compound & symmetry & theory & bulk modulus [GPa] \\
\hline
Ni$_{10}$Cu$_{2}$In$_{3}$TiS$_{8}$ & P4mm, tetragonal & ML-r2SCAN meta-GGA & 103 \\
Y2Ni3Te3O15 & P21/m & ML-r2SCAN+D4 & 140 \\
HgBa$_{2}$Te$_{2}$ & P4$_{2}$/mcm, tetragonal & ML-r2SCAN+rVV10 & 29 \\
Mn$_{5}$Po$_{2}$ & Cmcm, orthorhombic & ML-DFT (PBEsol) & 54 \\
Au$_{14}$In$_{10}$Sc$_{14}$Mg$_{5}$ & I4mm, tetragonal & ML-r2SCAN meta-GGA & 88 \\
CaMoSe2S & P-6m2 & ML-r2SCAN+rVV10 & 57 \\
Sc$_{2}$GeS & I4$_{1}$/amd, tetragonal & ML-r2SCAN+rVV10 & 90 \\
CrP$_{10}$Au$_{7}$I$_{2}$Cl$_{2}$ & P$\bar{3}$1m, trigonal & ML-r2SCAN meta-GGA & 47 \\
Al$_{4}$Fe$_{2}$Zn$_{3}$S$_{12}$ & P1, triclinic & ML-r2SCAN+rVV10 & 49 \\
Ir$_{7}$AsP$_{3}$ & R3m, rhombohedral & ML-r2SCAN meta-GGA & 250 \\
HgIn$_{3}$Ta$_{3}$Ca$_{6}$O$_{21}$ & C2/c, monoclinic & ML-r2SCAN+rVV10 & 148 \\
La$_{4}$PTeS$_{2}$ & P2/m, monoclinic & ML-r2SCAN+rVV10 & 76 \\
ZrMnO$_{4}$ & P2/c, monoclinic & ML-r2SCAN+rVV10 & 217 \\
Ta$_{2}$BaSi$_{4}$O$_{14}$ & Cmm2, orthorhombic & ML-r2SCAN meta-GGA & 114 \\
Mg8GeSn7N16 & R-3m & ML-r2SCAN meta-GGA & 183 \\
ScAlDy & P$\bar{6}$2m, hexagonal & ML-r2SCAN meta-GGA & 65 \\